Machine-learning estimates, not calculations

[ML-HSE] tetragonal SrTiO3 (space group I4/mcm), Fe on Ti's site next to La on Sr's site (remark: shallow levels aren't counted): (+1/+2) CTL above the VBM = 0.8 eV
[ML-estimated HSE] α-quartz silica (space group P3₂21), B replacing Si adjacent to Be replacing Si (remark: shallow levels aren't counted): (-3/-2) CTL above the VBM = 4.97 eV
[estimated HSE] IGZO (InGaZnO₄) (space group P2/m), Cd replacing In adjacent to Fe replacing In, an ordered alloy (remark: shallow levels aren't counted): (-1/0) CTL above the VBM = 0.87 eV
[ML-estimated HSE] c-indium oxide, P replacing O adjacent to an In-site vacancy: complex binding energy (energy cost of separating the pair) for P_O⁺¹ + V_In⁰ -> (P_O-V_In)⁺¹ = 5.69 eV
[ML-HSE] cuprite cuprous oxide (space group Pn3̄m), interstitial Zn (Znᵢ) diffusion, neutral charge state: migration barrier = 0.45 eV
[ML-HSE] h-boron nitride, N antisite on the B site adjacent to Sn replacing B: complex binding energy (energy cost of separating the pair) for N_B⁺¹ + Sn_B⁺¹ -> (N_B-Sn_B)⁺² = -0.34 eV
[ML-HSE] wurtzite gallium nitride (space group P6₃mc), C replacing Ga adjacent to Mo replacing Ga: complex binding energy (energy cost of separating the pair) for neutral defects = 0.87 eV
[ML-estimated HSE] alpha-alumina (space group R3̄c), As replacing Al adjacent to a Cu interstitial defect (remark: shallow levels aren't counted): (-2/-1) CTL above the VBM = 7.38 eV
[ML-estimated HSE] magnesium oxide (MgO) (space group Fm3̄m), Ca replacing Mg adjacent to Cd replacing Mg: complex binding energy (energy cost of separating the pair) for Ca_Mg⁰ + Cd_Mg⁺¹ -> (Ca_Mg-Cd_Mg)⁺¹ = 0.04 eV
[ML-HSE] B3 aluminum arsenide, Sn replacing Al adjacent to a C interstitial defect: complex binding energy (energy cost of separating the pair) for neutral defects = 1.24 eV
[surrogate HSE] zinc-blende GaAs (space group F-43m), Sb on Ga's site next to Si on As's site: complex binding energy (energy cost of separating the pair) for EF at midgap = 0.92 eV
[estimated HSE] hexagonal La2O3 (space group P-3m1), In on La's site next to interstitial F: complex binding energy (energy cost of separating the pair) for neutral defects = 0.31 eV
[ML-predicted HSE] hafnon (hafnium silicate), Ga replacing O adjacent to Sn replacing Hf (remark: shallow levels aren't counted): (-1/0) CTL above the VBM = 3.59 eV
[ML-HSE] C-type yttrium oxide, Hf replacing Y adjacent to a K interstitial defect: complex binding energy (energy cost of separating the pair) for EF at the CBM = 0.23 eV
[ML-predicted HSE] wurtzite zinc oxide (space group P6₃mc), As replacing O adjacent to Ga replacing Zn: complex binding energy (energy cost of separating the pair) for As_O⁻¹ + Ga_Zn⁺¹ -> (As_O-Ga_Zn)⁰ = 0.9 eV
[ML-r²SCAN] zincblende zinc sulfide (space group F4̄3m), interstitial vanadium diffusion, neutral charge state: migration barrier = 1.11 eV
[ML-HSE] 3C-silicon carbide (space group F4̄3m), Ta–vacancy pair moving on the C sublattice, neutral charge state: migration barrier = 5.32 eV
[estimated HSE] zircon-type ZrSiO₄, As replacing O adjacent to the Si self-interstitial: complex binding energy (energy cost of separating the pair) for As_O⁻¹ + Siᵢ⁰ -> (As_O-Siᵢ)⁻¹ = 1.23 eV
[surrogate HSE] rutile germanium dioxide (space group P4₂/mnm), Cl replacing O adjacent to F replacing O: complex binding energy (energy cost of separating the pair) for Cl_O⁺¹ + F_O⁺¹ -> (Cl_O-F_O)⁺² = -0.14 eV
[ML-predicted HSE] 2H-tungsten disulfide, I replacing S adjacent to Zn replacing W (remark: shallow levels aren't counted): (-1/0) CTL above the VBM = 0.24 eV
[estimated HSE] diamond cubic silicon, vacancy adjacent to a C interstitial defect: complex binding energy (energy cost of separating the pair) for neutral defects = 3.23 eV
[surrogate HSE] rutile TiO2 (space group P42/mnm), Be on Ti's site next to Mg on Ti's site (remark: shallow levels aren't counted): (-4/-2) CTL above the VBM = 0.91 eV
[ML-estimated HSE] CuAu-I ordered InGaAs2 (space group P-4m2), Ge on In's site next to Mg on In's site, an ordered alloy: complex binding energy (energy cost of separating the pair) for EF at midgap = 0.25 eV
[ML-estimated HSE] zincblende cadmium telluride (space group F4̄3m), La–vacancy pair moving on the Cd sublattice, 1- charge state: migration barrier = 1.7 eV